Machine-learning estimates, not calculations

Compound & Space group & Case & Functional & Migration barrier [eV] \\
\hline
zincblende GaAs & F-43m, #216 & Re hopping between interstitial positions, q = +1 & estimated r²SCAN & 1.16 \\
rocksalt TaC & Fm-3m, #225 & Vac(C)-mediated S(C) diffusion & ML-estimated r²SCAN & 3.57 \\
zincblende BAs & F-43m, #216 & Pd hopping between interstitial positions, q = 0 & surrogate r²SCAN & 1.13 \\
Ge & Fd-3m & vanadium migration by the interstitial mechanism, diamond-cubic, charge +3 & estimated r²SCAN & 0.96 \\
NiSi & Pnma & Hf migration by the vacancy mechanism, orthorhombic, on Ni's site, paired with a vacancy of Ni & estimated r²SCAN & 2.29 \\
ZnTe & F-43m & W migration by the interstitial mechanism, zinc-blende, charge +2 & ML-estimated HSE06 & 0.9 \\
Al2O3 & C2/m & As migration by the interstitial mechanism, θ-phase, charge +1 & ML-estimated r²SCAN & 0.43 \\
zincblende ZnS & F-43m, #216 & Vac(Zn)-mediated Cu(Zn) diffusion, q = -3 & surrogate r²SCAN & 1.39 \\
Co & P63/mmc & O migration by the vacancy mechanism, hcp, on Co's site, paired with a vacancy of Co & ML-predicted r²SCAN & 0.79 \\
diamond-cubic Si & Fd-3m, #227 & Vac(Si)-mediated Sb(Si) diffusion, q = +2 & ML-predicted HSE06 & 1.5 \\
ordered zincblende In0.5Ga0.5As & P-4m2, #115 & Pt hopping between interstitial positions, q = +1 & ML-HSE06 & 0.46 \\
3C-SiC & F-43m, #216 & Ta hopping between interstitial positions, q = 0 & ML-predicted r²SCAN & 1.56 \\
bcc Nb & Im-3m, #229 & Vac(Nb)-mediated Re(Nb) diffusion & ML-estimated r²SCAN & 1.48 \\
wurtzite ZnO & P63mc, #186 & H hopping between interstitial positions, q = -1 & ML-r²SCAN & 1.03 \\
orthorhombic YF3 & Pnma, #62 & Cu hopping between interstitial positions, q = +2 & ML-estimated r²SCAN & 1.66 \\
zincblende GaSb & F-43m, #216 & Pd hopping between interstitial positions, q = 0 & surrogate r²SCAN & 0.26 \\
zincblende GaP & F-43m, #216 & As hopping between interstitial positions, q = +1 & ML-predicted HSE06 & 0.75 \\
C & Fd-3m & B migration by the interstitial mechanism, diamond-cubic, charge -2 & estimated r²SCAN & 1.59 \\
SiO2 & P3221 & H migration by the interstitial mechanism, α-quartz, charge +1 & estimated r²SCAN & 0.46 \\
bulk 2H-MoS2 & P63/mmc, #194 & Ba hopping between interstitial positions, q = +2 & ML-r²SCAN & 1.47 \\
YOF & R-3m & Ru migration by the interstitial mechanism, rhombohedral, charge +4 & estimated r²SCAN & 2.6 \\
zincblende CdTe & F-43m, #216 & Vac(Cd)-mediated Si(Cd) diffusion, q = -2 & surrogate r²SCAN & 1.68 \\
HfO2 & Pca21 & vanadium migration by the interstitial mechanism, polar orthorhombic, charge +3 & estimated r²SCAN & 2.47 \\
SiGe & F-43m & Co migration by the interstitial mechanism, ordered zinc-blende, charge 0 & ML-HSE06 & 0.39 \\